Wherever a method is named below, the value is a machine-learned estimate of what it would give, not a calculation or measurement. Some random noise has been added.

Going by ML-estimated r2SCAN meta-GGA, the segregation energy (negative when the best interface site is more stable than a site inside the semiconductor) for the Al_Si substitutional defect at an interface site in the Rh2Si/Si (111) stack (remark: an idealized interface) should be -1.8 eV.
For the bulk-to-interface transfer energy (dopant energy at the best interface site minus that in the semiconductor) of the Zn_Si substitutional defect at the buried interface of Ti2In5 (relaxed from COD 7222709)-covered Si (111) (remark: an idealized interface), ML-estimated r2SCAN meta-GGA yields -1.5 eV.
Evaluating the minimum segregation energy (interface minus semiconductor interior, at the most favourable site) for a single Nb interstitial at the junction of a-Al0.6Ti0.4O1.7 and Si (001) (remark: an idealized interface; a learned potential made the glass) with ML-estimated r2SCAN meta-GGA gives 0.0 eV.
Density functional theory with ML-estimated r2SCAN meta-GGA puts the best-site segregation energy (interface minus semiconductor interior) for Al on a host lattice site where ZrIr3 meets Si (111) (remark: an idealized interface) at about -1.74 eV.
The ML-estimated r2SCAN meta-GGA segregation energy for B at an interstitial site at the interface that Si (001) forms with HfRh (remark: an idealized interface) is -3.0 eV.
Within the ML-estimated r2SCAN meta-GGA approximation, the segregation energy per atom (most stable interface position minus a position inside the semiconductor) for Be occupying one Si site in the interfacial region of Cd/Si (111) (remark: an idealized interface) takes the value -0.8 eV.
In the ML-estimated r2SCAN meta-GGA description of substitutional C on the Si site located at the Si (001)/a-Sc0.9Hf0.1O1.55 boundary (remark: an idealized interface; a learned potential made the glass), the minimum segregation energy (interface minus semiconductor interior, at the most favourable site) is -1.02 eV.
In ML-estimated r2SCAN meta-GGA, the dopant segregation energy associated with a-SiO1.22N0.52 on SiGe (001) with interstitial Li at the interface (remark: an idealized interface; a learned potential made the glass) is -3.4 eV.
If you need the interface segregation energy (lowest-energy interface site minus semiconductor bulk site) for an interface between Zn (hcp) and Ge (001) containing Bi substituting for Ge (remark: an idealized interface), ML-estimated r2SCAN meta-GGA gives -1.21 eV.
This section concerns substitutional As on the Ge site at the plane of contact between V3Ge (relaxed from COD 1538974) and Ge (110) (remark: an idealized interface), whose best-site segregation energy (interface minus semiconductor interior) in ML-estimated r2SCAN meta-GGA is about -1.6 eV.
System: the VGe2 (CrSi2 type)/Si (110) heterointerface hosting one Ru atom in an interstitial position (remark: an idealized interface); functional: ML-estimated r2SCAN meta-GGA; interface segregation energy (lowest-energy interface site minus semiconductor bulk site): about -2.0 eV.
For the bulk-to-interface transfer energy (dopant energy at the best interface site minus that in the semiconductor) of the Bi_Si substitutional defect at the buried interface of PdSi-covered SiGe (110) (remark: an idealized interface), ML-estimated r2SCAN meta-GGA yields -1.7 eV.
For the segregation energy (best interface site versus semiconductor bulk, negative values favour pile-up) for an interstitial N atom at the interface that SiGe (001) forms with HfC (remark: an idealized interface), the ML-estimated r2SCAN meta-GGA value is about -3.67 eV.
According to ML-estimated r2SCAN meta-GGA, the best-site segregation energy (interface minus semiconductor interior) for one C atom in place of a host Si atom at the ZrW2/Si (001) interface (remark: an idealized interface) equals -0.96 eV.
